Properties predicted by machine learning for materials that may not exist (not simulated directly).

Task: estimate the ML-r²SCAN result for hexagonal Zr11ScCo2Au2C3 in P-6m2.
Answer: bulk modulus 131 GPa

Task: estimate the ML-r²SCAN result for CaLa3ZrGa3S6O6 in P-1.
Answer: bulk modulus 88 GPa

Task: estimate the ML-r2SCAN+rVV10 result for Ti3Cd2Co16Sn4B2 in Cm.
Answer: bulk modulus 161 GPa

Task: estimate the ML-r2SCAN+U result for orthorhombic KCaRh2O6 in Pmn21.
Answer: bulk modulus 149 GPa

Task: estimate the ML-r²SCAN result for monoclinic Rh3WPb2 in P2/m.
Answer: bulk modulus 115 GPa

Task: estimate the ML-r²SCAN result for La3Tm2Zn2As3O5 in P4/nmm.
Answer: bulk modulus 87 GPa

Q: What does ML-r²SCAN give for Zn2Sn3O8 in P4332?
A: The bulk modulus is 127 GPa.

Q: What does ML-r²SCAN give for triclinic TaCoSi2 in P1?
A: The bulk modulus is 213 GPa.

Q: What does ML-r²SCAN give for tetragonal Ti9Zn2Mo in P4/mmm?
A: The bulk modulus is 118 GPa.

Task: estimate the ML-r²SCAN result for Ba8CaIn9Ga3Sn3Pt4 in P-4m2.
Answer: bulk modulus 42.5 GPa

Task: estimate the ML-r2SCAN+rVV10 result for triclinic Pt3P4 in P1.
Answer: bulk modulus 189 GPa

Task: estimate the ML-r2SCAN+rVV10 result for trigonal Ca29In2As9N8 in P3m1.
Answer: bulk modulus 51.4 GPa